Neural-network predictions (not calculations):

With ML-RPBE, we obtain for the (101) surface of Ag2Al2TeS3 in C2 an adsorption energy of H by RPBE of 0.3 eV. Calculations on Zr<sub>2</sub>CoSn<sub>2</sub> (001) in P-4m2, No. 115 with ML-RPBE yield an adsorption energy of Cl by RPBE of -1.5 eV. With ML-RPBE, we obtain for W<sub>3</sub>Si (11-21) in P-62m, No. 189 an adsorption energy of O by RPBE of -1.6 eV. With an ML model of the study of adsorption in HSE06+D4 (starting from r2SCAN's structures), we obtain for Ca<sub>4</sub>BeSi (100) in P4/mcc, No. 124 an adsorption energy of H by HSE06+D4 of -0.9 eV. With ML-RPBE, we obtain for Ni<sub>3</sub>S<sub>8</sub> (10-10) in R-3, No. 148 an adsorption energy of H by RPBE of 0.0 eV. Calculations on Pt<sub>3</sub>Se<sub>2</sub> (10-11) in R32, No. 155 with ML-RPBE yield an adsorption energy of H by RPBE of 0.1 eV. With ML-RPBE, we obtain for SrNbO<sub>3</sub> (100) in Pm-3m, No. 221 an adsorption energy of N by RPBE of -0.1 eV. With an ML model of the study of adsorption in HSE06+D4 (starting from r2SCAN's structures), we obtain for HfSn<sub>2</sub>O<sub>6</sub> (103) in P4<sub>2</sub>/mnm, No. 136 an adsorption energy of H by HSE06+D4 of -1.1 eV. Calculations on NiScSe (210) in P2<sub>1</sub>3, No. 198 with ML-r2SCAN meta-GGA yield an adsorption energy of COOH by r2SCAN of -2.2 eV. With ML-r2SCAN meta-GGA, we obtain for H<sub>4</sub>NbN<sub>6</sub> (001) in Cmcm, No. 63 an adsorption energy of H by r2SCAN of -0.1 eV. Calculations on In<sub>4</sub>Sb<sub>3</sub>P (100) in P-43m, No. 215 with an ML model of the study of adsorption in HSE06+D4 (starting from r2SCAN+rVV10's structures) yield an adsorption energy of O by HSE06+D4 of 0.5 eV. Calculations on Au6Co6Er(001) in C2/m with ML-RPBE yield an adsorption energy of H by RPBE of 0.0 eV. Calculations on Sn<sub>4</sub>O<sub>7</sub> (100) in P2/m, No. 10 with an ML model of the study of adsorption in HSE06 (starting from r2SCAN's structures) yield an adsorption energy of CO by HSE06 of 0.0 eV. With an ML model of the study of adsorption in HSE06+D4 (starting from r2SCAN's structures), we obtain for the (210) surface of Ca8Mg7Zn7Ge8IrO in P-42m an adsorption energy of CO by HSE06+D4 of -2.0 eV. Calculations on BaNiAl (100) in P2<sub>1</sub>3, No. 198 with ML-RPBE yield an adsorption energy of CO by RPBE of -1.6 eV. Calculations on Li<sub>2</sub>MgCdAs<sub>2</sub> (100) in P-4m2, No. 115 with an ML model of the study of adsorption in HSE06 (starting from r2SCAN's structures) yield an adsorption energy of O by HSE06 of 0.4 eV.